Machine-learning estimates, not calculations

ML-estimated r2SCAN+rVV10 predicts that the trigonal magnesium antimonide (0001)/cubic sodium chloride (100) interface has a work of separation (WoS) of 0.47 J m-2.
ML-estimated r2SCAN+rVV10 gives La(001) on N-ended TaN(10−12) (tungsten carbide structure) (remark: this method has passed no lab check, and failed one on pairs that react) an interfacial cleavage energy of 3.27 J m-2.
ML-estimated r2SCAN+rVV10 predicts that I-4 Ni3P(110) on Fm-3m YP(100) has a work of separation (WoS) of 1.94 J m-2.
ML-estimated r2SCAN+rVV10 gives the hexagonal praseodymium(0001)/hexagonal molybdenum monocarbide (11-20) interface a work of separation (WoS) of 3.32 J m-2.